Surrogate-model predictions

When an extra F atom between lattice sites as a nearest neighbour of the O-on-P substitution in zinc-blende InP [F-43m] is calculated with ML-HSE06, the binding energy (positive if they attract) (between neutral defects) is 2.13 eV.

We ran ML-estimated HSE06 on the nearest-neighbour configuration of an interstitial Cu atom and the V_S defect in 2H-MoS2 [P63/mmc] and found that its binding energy (positive if they attract) (between neutral defects) is 1.84 eV.